Estimated by a model fitted to DFT

| formula | functional | remark | result |
|---|---|---|---|
| Fm-3m Li3Sb(111) on Fm-3m Mg2Sn(111) | ML-r2SCAN+rVV10 | - | work per unit area to separate the interface into two free surfaces 1.2 J/m² |
| Fd-3m CoCr2O4(100) on Pnma SrHfO3(010) | ML-r2SCAN+rVV10 | - | work per unit area to separate the interface into two free surfaces 2.2 J/m² |
| cubic LaNi$_{2}$(111) with an orthorhombic TaNi$_{3}$(010) overlayer | ML-r2SCAN+rVV10 | - | work per unit area to separate the interface into two free surfaces 3.9 J/m² |
| L21 Co$_{2}$FeAl(110) with an orthorhombic YSi(111) overlayer | ML-r2SCAN+rVV10 | - | work per unit area to separate the interface into two free surfaces 2.8 J/m² |
| trigonal ZrSe$_{2}$(0001) with an α-Al(110) overlayer | ML-r2SCAN+rVV10 | this method failed a lab check: work of separation | work per unit area to separate the interface into two free surfaces 0.7 J/m² |
| cubic LaPd$_{3}$(100) with a hexagonal ZrB$_{2}$(10$\bar{1}$1) overlayer | ML-r2SCAN+rVV10 | - | work per unit area to separate the interface into two free surfaces 3.8 J/m² |
| cubic Rb$_{2}$O(111) with a cubic CsCl(110) overlayer | ML-r2SCAN+rVV10 | - | work per unit area to separate the interface into two free surfaces 0.3 J/m² |
| C40-type NbSi$_{2}$(0001)–CoAl(110) interface | ML-r2SCAN+rVV10 | this method has passed no lab check, and failed one on pairs that react | reversible work per unit area to separate the interface into two free surfaces 4.1 J/m² |
| Pm-3m YZn(100) on I4/mcm W2B(001) | ML-r2SCAN+rVV10 | - | work per unit area to separate the interface into two free surfaces 3.9 J/m² |
| TiSi$_{2}$(001) [Cmcm] with a NaCl-type HoS(100) overlayer | ML-r2SCAN+rVV10 | - | work per unit area to separate the interface into two free surfaces 1.5 J/m² |
| I4/mcm Mo5Si3(101) on P-3m1 Ta2C(01-11) | ML-r2SCAN+rVV10 | - | work per unit area to separate the interface into two free surfaces 4.5 J/m² |
| cubic Si(110) with a tetragonal PdHg(110) overlayer | ML-r2SCAN+rVV10 | this method failed a lab check: work of separation | work per unit area to separate the interface into two free surfaces 2.2 J/m² |
| tetragonal AlGaAs$_{2}$(100) [zincblende (110)] with a cation-ordered rock-salt Li$_{3}$NbO$_{4}$(110) overlayer | ML-r2SCAN+rVV10 | - | work per unit area to separate the interface into two free surfaces 0.8 J/m² |
| hexagonal ZrNi$_{3}$(10$\bar{1}$1) with a hexagonal Ru(10$\bar{1}$0) overlayer | ML-r2SCAN+rVV10 | - | work per unit area to separate the interface into two free surfaces 5.1 J/m² |
| orthorhombic YAlO$_{3}$(110) with a cubic LuRh$_{2}$(111) overlayer | ML-r2SCAN+rVV10 | this method failed a lab check: work of separation | work per unit area to separate the interface into two free surfaces 2.3 J/m² |
| P4/mmm TiAl(101) on F-43m DyNiSb(110) | ML-r2SCAN+rVV10 | this method failed a lab check: work of separation | work per unit area to separate the interface into two free surfaces 2.5 J/m² |